Machine-learning estimates, not calculations

- Cmcm ZrSi(001) on P63/mmc MgMoN2(10-10): ML-r²SCAN+rVV10 (remark: this method failed a lab check: work of separation) W_sep 1.59 J/m2
- Fm-3m LaBi(100) on I4/mmm Ca2ZnN2(001): ML-r²SCAN+rVV10 (remark: this method failed a lab check: work of separation) W_sep 0.67 J/m2
- P312 SrGeTeO₆(0001) with a Pm3̄m Pd₃Sn(111) overlayer: ML-r²SCAN+rVV10 (remark: this method failed a lab check: work of separation) W_sep 0.53 J/m2
- Fm3̄m calcium(111) with a P6₃/mmc samarium(0001) overlayer: ML-r²SCAN+rVV10 W_sep 1.31 J/m2
- P4/nmm lithium hydroxide (001) with a Cmcm BaPd(010) overlayer: ML-r²SCAN+rVV10 (remark: this method failed a lab check: work of separation) W_sep 0.61 J/m2
- P6/mmm MgB2(10-10) on Pm-3n Mo3Ge(111): ML-r²SCAN+rVV10 W_sep 5.99 J/m2
- P2₁/c bismuth oxide (101̄) with a Pbca zinc monoantimonide (100) overlayer: ML-r²SCAN+rVV10 W_sep 0.42 J/m2
- Im3̄m niobium(110) with a Pm3̄m TaIr₃(110) overlayer: ML-r²SCAN+rVV10 W_sep 5.68 J/m2